Estimated by a model fitted to DFT

Within estimated HSE06 hybrid DFT, the aluminum–oxygen complex (AlSi–ON) in β-trisilicon tetranitride [P6₃/m] is found to have an association energy (Al_{Si} (q = -1) + O_{N} (q = -1) → (Al_{Si}–O_{N}) (q = -2), isolated defects minus complex) of -0.38 eV.

The scandium–silicon complex (ScGa–SiN) in hexagonal gallium mononitride was studied in ML-estimated HSE06 hybrid DFT (remark: shallow levels aren't counted), where its (5+/3+) charge transition level below the CBM equals 3.09 eV.

Within ML-predicted HSE06 hybrid DFT, I on O's site next to Zr on Hf's site in monoclinic HfO2 [P21/c] (remark: shallow levels aren't counted) is found to have a (0/-) charge transition level above the VBM of 4.99 eV.

Be on Si's site next to interstitial Cu in zinc-blende SiGe [F-43m] (an ordered alloy) was studied in surrogate HSE06 hybrid DFT, where its association energy (Be_{Si} (q = -2) + Cuᵢ (q = +1) → (Be_{Si}–Cuᵢ) (q = -1), isolated defects minus complex) equals 0.99 eV.

Within ML-predicted r2SCAN meta-GGA, migration of the bromine interstitial in α-quartz silicon(IV) oxide (-1 charge state) is found to have a migration barrier of 0.3 eV.

The lithium–antimony complex (LiGe–SbGe) in α-quartz germanium(IV) oxide [P3₁21] was studied in ML-estimated HSE06 hybrid DFT, where its association energy (Fermi level at the host's own trapped hole's level, isolated defects minus complex) equals 0.18 eV.

The magnesium–nitrogen complex (MgSi–NSi) in 4H-carborundum was studied in estimated HSE06 hybrid DFT, where its association energy (Mg_{Si} (q = 0) + N_{Si} (q = +1) → (Mg_{Si}–N_{Si}) (q = +1), isolated defects minus complex) equals 1.01 eV.

Co migration by the interstitial mechanism in GaAs [F-43m] (zinc-blende, charge 0) was studied in surrogate HSE06 hybrid DFT, where its migration barrier equals 0.3 eV.

Within estimated r2SCAN meta-GGA, migration of the palladium interstitial in zinc blende aluminium arsenide (neutral) is found to have a migration barrier of 0.5 eV.

Diffusion of the Ni_{Sc}-v_{Sc} complex in bixbyite scandium sesquioxide (-2 charge state) was studied in estimated r2SCAN meta-GGA, where its migration barrier equals 2.39 eV.

Within ML-estimated HSE06 hybrid DFT, a tantalum dopant on a zinc site complexed with the vanadium interstitial in wurtzite zinc monoxide [P6₃mc] (remark: shallow levels aren't counted) is found to have a (6+/5+) charge transition level below the CBM of 2.08 eV.

Within ML-estimated HSE06 hybrid DFT, the fluorine–tantalum complex (FAs–TaB) in zinc blende boron monoarsenide is found to have an association energy (F_{As} (q = -1) + Ta_{B} (q = 0) → (F_{As}–Ta_{B}) (q = -1), isolated defects minus complex) of 2.82 eV.

Migration of the sodium interstitial in rhombohedral lithium metatantalate (+1 charge state) was studied in estimated HSE06 hybrid DFT, where its migration barrier equals 1.29 eV.

Diffusion of the Cd_{Cu}-v_{Cu} complex in fcc copper was studied in estimated r2SCAN meta-GGA, where its migration barrier equals 0.84 eV.

Au migration by the interstitial mechanism in ZrO2 [P42/nmc] (tetragonal, charge +1) was studied in surrogate r2SCAN meta-GGA, where its migration barrier equals 1.5 eV.

Ge on Ga's site next to interstitial Fe in β-Ga2O3 [C2/m] was studied in ML-HSE06 hybrid DFT (remark: shallow levels aren't counted), where its (3+/2+) charge transition level above the VBM equals 1.73 eV.

The nitrogen–carbon complex (N_{O}–Cᵢ) in zircon-type hafnium(IV) silicate was studied in ML-HSE06 hybrid DFT (remark: shallow levels aren't counted), where its (-/3-) charge transition level above the VBM equals 5.5 eV.

Within ML-predicted HSE06 hybrid DFT, Li on Zn's site next to interstitial Mn in InGaZnO4 [P2/m] (an ordered alloy) (remark: shallow levels aren't counted) is found to have a (+/0) charge transition level below the CBM of 0.25 eV.

Within ML-predicted HSE06 hybrid DFT, the tantalum–zirconium complex (TaAl–ZrAl) in wurtzite aluminium nitride is found to have an association energy (Ta_{Al} (q = 0) + Zr_{Al} (q = 0) → (Ta_{Al}–Zr_{Al}) (q = 0), isolated defects minus complex) of 1.24 eV.

The fluorine–indium complex (Fᵢ–Inᵢ) in bixbyite diindium trioxide [Ia-3] was studied in ML-estimated HSE06 hybrid DFT, where its association energy (neutral pair from neutral constituents, isolated defects minus complex) equals 2.87 eV.

Within surrogate HSE06 hybrid DFT, the antimony–iron complex (Sb_{Sn}–Feᵢ) in tetragonal rutile tin(IV) oxide is found to have an association energy (EF at midgap, isolated defects minus complex) of -0.73 eV.

The strontium–fluorine complex (Sr_{In}–Fᵢ) in zinc blende indium monophosphide [F-43m] was studied in ML-estimated HSE06 hybrid DFT, where its association energy (Sr_{In} (q = -1) + Fᵢ (q = -1) → (Sr_{In}–Fᵢ) (q = -2), isolated defects minus complex) equals 0.14 eV.

F on Ge's site next to Sn on Ge's site in diamond-cubic Ge [Fd-3m] was studied in ML-HSE06 hybrid DFT, where its association energy (neutral pair from neutral constituents, isolated defects minus complex) equals 0.73 eV.

Ar migration by the interstitial mechanism in HfZrO4 [Pc] (ordered ferroelectric, charge 0) was studied in estimated r2SCAN meta-GGA, where its migration barrier equals 1.52 eV.